Estimated by a model fitted to DFT

BiTaO$_{4}$(010)/ZnAl$_{2}$O$_{4}$(111); ML-r2SCAN+rVV10; work of separation 2.6 J/m²